Calculated results with some random noise added

| compound | symmetry | system | functional | remark | result |
|---|---|---|---|---|---|
| θ-alumina | - | Mo_i migration, q=+2, unpaired electrons: 2 | approximate r²SCAN | - | migration barrier along [0 1 0] 0.68 eV |
| monoclinic HfO2 | P21/c | N on O's site next to interstitial F | approximate HSE06 | N_O–F_i(0) can rearrange into a lower defect; N_O–F_i can rearrange into a lower defect | (0/-2) CTL above the VBM 2.45 eV |
| diamond cubic Si | Fd-3m | vacancy of Si next to interstitial O | approximate HSE06 | - | binding energy of the complex for E_F at midgap (positive means attraction) 1.92 eV |
| ZB gallium arsenide | - | S-Cu pair (S_As–Cu_Ga) | approximate HSE06 | - | (0/-1) CTL below the CBM 0.73 eV |
| zinc-blende indium phosphide | F-43m | vacancy-C pair (Vac_In–C_P) | approximate HSE06 | C_P–v_In(+3) can rearrange into a lower defect; C_P–v_In can rearrange into a lower defect; v_In(0) can rearrange into a lower defect; the host may rearrange around v_In(0); v_In can rearrange into a lower defect | binding energy of the complex for C_P^-1 + Vac_In^0 + 4 h⁺ -> (C_P–Vac_In)^+3 (positive means attraction) 2.7 eV |
| wurtzite AlN | P63mc | N vacancy | approximate HSE06 | - | (+3/+2) CTL below the CBM 4.79 eV |
| monoclinic zirconia | P2_1/c | Nb-La pair (Nb_Zr–La_Zr) | approximate HSE06 | the host may rearrange around La_Zr–Nb_Zr(+2); the host may rearrange around La_Zr(+1) | binding energy of the complex for La_Zr^+1 + Nb_Zr^+1 -> (La_Zr–Nb_Zr)^+2 (positive means attraction) 0.4 eV |
| wurtzite GaN | P63mc | Be on Ga's site next to Be on Ga's site | approximate HSE06 | - | binding energy of the complex for E_F at the CBM (positive means attraction) -0.71 eV |
| 2H-tungsten diselenide | P6_3/mmc | Ta-N pair (Ta_W–N_Se) | approximate HSE06 | - | acceptor ionization energy (0/-1) 0.44 eV |
| HfZrO4 | Pc | Al on Hf's site next to Ta on Hf's site, an ordered alloy | approximate HSE06 | - | binding energy of the complex for Al_Hf^-1 + Ta_Hf^+1 -> (Al_Hf–Ta_Hf)^0 (positive means attraction) 0.24 eV |
| zircon-type ZrSiO4 | - | P-Al pair (P_Si–Al_Si) | approximate HSE06 | - | binding energy of the complex for E_F at midgap (positive means attraction) 0.05 eV |
| bixbyite indium oxide | Ia-3 | F-F pair (F_i–F_i) | approximate HSE06 | F_i–F_i(+1) can rearrange into a lower defect; F_i–F_i can rearrange into a lower defect; F_i(+1) can rearrange into a lower defect; F_i can rearrange into a lower defect | binding energy of the complex for F_i^0 + F_i^+1 -> (F_i–F_i)^+1 (positive means attraction) 0.25 eV |